{"formula": "cubic Co2As", "sg": "Fm-3m, cubic", "case": "(111) facet", "xc": "ML-r2SCAN", "mean tensile surface stress (τ11 + τ22)/2 [N/m]": 1.2}
{"formula": "tetragonal ZrTaC", "sg": "P4/nmm, tetragonal", "case": "(001) facet", "xc": "ML-r2SCAN", "mean tensile surface stress (τ11 + τ22)/2 [N/m]": 2.4}